Estimates from a network trained on simulations for materials that may not exist

[ML-r2SCAN] NaYGeO4 [Pnma], (121) surface: E_surf = 1.13 J/m²
[ML-r2SCAN] ScHfPS₂ [P3m1, trigonal], (0001) surface plane: E_surf = 0.05 J/m²